crystal & space group & system & method & remark & (0/+) thermodynamic transition level above the valence band edge [eV] \\
\hline
RaSc4In2Sn2O14 & P21/c & In on Ra's site & ML-HSE & further charges may be stable & 3.12 \\
CdS & F-43m, No. 216 & substitutional N on the S site & ML-DD-RSH-CAM & further charges may be stable & 0.87 \\
BeSe & Fm-3m, No. 225 & substitutional N on the Se site & ML-HSE & further charges may be stable & 0.16 \\
AuGeP & Cc, No. 9 & vacancy on the Au sublattice & ML-HSE & further charges may be stable & 0.14 \\
SrWON$_{2}$ & P1, No. 1 & H interstitial & ML-r2SCAN with HSE06 band edges & further charges may be stable & 1.42 \\
HoSeBr & Pmmn, No. 59 & vacancy on the Br sublattice & ML-HSE & further charges may be stable; 4f levels left out & 2.68 \\
Cs$_{8}$(NO$_{2}$)(N$_{3}$)$_{7}$ & Pmm2, No. 25 & substitutional Ta on the N site & ML-DD-RSH-CAM & further charges may be stable & 3.44 \\
IrSbTe & P213 & F on Te's site & ML-r2SCAN with HSE06 band edges & further charges may be stable & 1.09 \\
SrZr4(PO4)6 & R-3 & Tm on Sr's site & ML-r2SCAN with HSE06 band edges & further charges may be stable; 4f levels left out & 5.46 \\
Mg$_{2}$ZnBN$_{3}$ & P6$_{3}$/mmc, No. 194 & Zn on the B site & ML-HSE & further charges may be stable & 0.06 \\
CaPdP2O7 & Imma & C on O's site & ML-HSE & further charges may be stable & 0.58 \\
BaSnF6 & #148 & Nb incorporated on the Sn sublattice (Nb_Sn) & ML-r2SCAN with HSE06 band edges & further charges may be stable & 5.64 \\